Learned estimates of DFT results for materials that may not exist (not simulated directly)

ML-r2SCAN meta-GGA run on tetragonal Cs4NpF10 [No. 87], absolute temperature 300 K finished: κL = 0.67 W/(m·K)
ML-r2SCAN meta-GGA run on monoclinic SrCuO2 [No. 12], absolute temperature 300 K finished: κL = 7.2 W/(m·K)
ML-r2SCAN+rVV10 run on tetragonal ordered MgSe0.5S0.5 [No. 122], absolute temperature 300 K finished: κL = 14.7 W/(m·K)
ML-r2SCAN meta-GGA run on orthorhombic ScLuSe3 [No. 63], absolute temperature 300 K finished: κL = 2.55 W/(m·K)
ML-r2SCAN meta-GGA run on monoclinic Ba5Ru3O12 [No. 9], absolute temperature 300 K finished: κL = 1.25 W/(m·K)
ML-r2SCAN+U run on rhombohedral SbFeO3 [No. 161], absolute temperature 300 K finished: κL = 4.6 W/(m·K)
ML-r2SCAN meta-GGA run on BeGe4O9 [C2], at 300 K finished: κL = 7.7 W/(m·K)
ML-r2SCAN+U run on K3CaNi2F9 [P-3m1], at 300 K finished: κL = 2.18 W/(m·K)
ML-r2SCAN meta-GGA run on triclinic ordered LaMg1.2Cd0.8NbSb4 [No. 1], absolute temperature 300 K finished: κL = 1.58 W/(m·K)
ML-r2SCAN meta-GGA run on monoclinic BaLaAgS3 [No. 11], absolute temperature 300 K finished: κL = 1.67 W/(m·K)
ML-r2SCAN+rVV10 run on rhombohedral AsSiSe3 [No. 148], absolute temperature 300 K finished: κL = 1.74 W/(m·K)
ML-r2SCAN+U run on rhombohedral PbFe3(AsO4)(SO4)(OH)6 [No. 160], absolute temperature 300 K finished: κL = 1.28 W/(m·K)
ML-r2SCAN meta-GGA run on Rb2Zr8U3ReO28 [P21], at 300 K finished: κL = 1.99 W/(m·K)
ML-r2SCAN meta-GGA run on rhombohedral MoHg6As7P7 [No. 146], absolute temperature 300 K finished: κL = 0.65 W/(m·K)
ML-r2SCAN+rVV10 run on monoclinic Cu2HgGeTeS3 [No. 8], absolute temperature 300 K finished: κL = 1.25 W/(m·K)
ML-r2SCAN+rVV10 run on orthorhombic Cs2ZnI4 [No. 62], absolute temperature 300 K finished: κL = 0.37 W/(m·K)
ML-r2SCAN meta-GGA run on tetragonal Zr2Ni2InSb [No. 80], absolute temperature 300 K finished: κL = 12.2 W/(m·K)
ML-r2SCAN+rVV10 run on BSe [R3m], at 300 K finished: κL = 92 W/(m·K)
ML-r2SCAN+rVV10 run on monoclinic Sr2CaCdS4 [No. 10], absolute temperature 300 K finished: κL = 2.50 W/(m·K)
ML-r2SCAN meta-GGA run on monoclinic Cs3Eu(PO4)2 [No. 11], absolute temperature 300 K finished: κL = 0.89 W/(m·K)
ML-r2SCAN+U run on triclinic La3Sc4Ir2SO12 [No. 2], absolute temperature 300 K finished: κL = 4.2 W/(m·K)
ML-r2SCAN meta-GGA run on trigonal ZnSiTeO6 [No. 149], absolute temperature 300 K finished: κL = 9.2 W/(m·K)
ML-r2SCAN meta-GGA run on orthorhombic KCaVO4 [No. 62], absolute temperature 300 K finished: κL = 1.52 W/(m·K)
ML-r2SCAN meta-GGA run on orthorhombic Ag3NbSe2S2 [No. 35], absolute temperature 300 K finished: κL = 1.77 W/(m·K)